ML-r2SCAN meta-GGA gives the (101) surface of SnSm2ZrO7 [P21] a surface energy of 1.3 J/m2.